monoclinic K$_{14}$Cu$_{3}$H$_{2}$S$_{2}$Br$_{10}$Cl in Cm was studied in ML-r2SCAN+rVV10, where its hole effective mass equals 15 mₑ.

LaTa4Te4O15 in Pmmn was studied in ML-r2SCAN+rVV10, where its predicted electronic band gap equals 0.0 eV.

amorphous (Si$_{0.96}$Sn$_{0.04}$)O$_{2}$ was studied in ML-DFT-r2SCAN (remark: a learned potential made the glass), where its total dielectric constant (electronic + ionic) equals 4.0.

In0.9375Ga0.0625P/In0.1875Ga0.8125As0.1875Sb0.8125 on InP(001) was studied in ML-HSE06 + spin-orbit coupling (remark: this method failed a lab check), where its VBO (first layer relative to the second layer) equals -1.2 eV.

orthorhombic YGe$_{3}$(010) deposited on cubic ScNiSb(110) was studied in ML-r2SCAN+rVV10 (remark: this method failed a lab check), where its W$_{sep}$ equals 2.1 J/m².

Within ML-r2SCAN with HSE06's shift, amorphous indium-tellurium-selenium (15 at.% In, 76 at.% Te and 9 at.% Se) (remark: a learned potential made the glass; this method failed a lab check) is found to have a predicted optical band gap (Tauc) of 0.7 eV.

Within ML-r2SCAN and r2SCAN+rVV10, monoclinic DyBr$_{2}$Cl in C2/m is found to have an ε(0) of 5.8.

Within ML-DFT-r2SCAN, tetragonal TcCoGe$_{4}$ in I4/mcm is found to have a G of 81 GPa.

Within ML-DFT-r2SCAN, cubic AlGa$_{7}$As$_{8}$ in P-43m is found to have an α$_{V}$/3 at room temperature of 6 ppm/°C.

Within ML-DFT-r2SCAN, a (01-12)-oriented trigonal CaBAsO$_{5}$ surface in P3$_{1}$21 (from the bulk band edges) is found to have an E$_{vac}$ − E$_{VBM}$ of 7.8 eV.

A neutral vacancy on the O sublattice (V$_{O}$) in tetragonal Ba$_{3}$Ru$_{2}$O$_{7}$ in I4/mmm (O-rich) was studied in ML-DFT-r2SCAN, where its defect formation energy equals 3.7 eV.

Within ML-DFT-r2SCAN, a neutral vacancy on the C sublattice (V$_{C}$) in hexagonal MgH$_{2}$C$_{2}$ in P6$_{3}$/mmc (C-rich) is found to have a defect formation energy of 1.8 eV.